1. In6O3N4 (space group P63/mmc, no. 194): ML-DFT-r2SCAN (remark: without LO-TO splitting) top zone-centre optical mode 681 cm⁻¹
2. EuLa2O3 (space group P-3m1, no. 164): ML-DFT-r2SCAN shear modulus of elasticity 63 GPa
3. amorphous In37Ge28Sn21Al14 oxide: ML-r2SCAN+rVV10 (remark: a learned potential made the glass) formation energy per atom -1.94 eV atom⁻¹
4. SnGeSe4 (space group P-42c): ML-DFT-HSE06 predicted band gap Eg 1.50 eV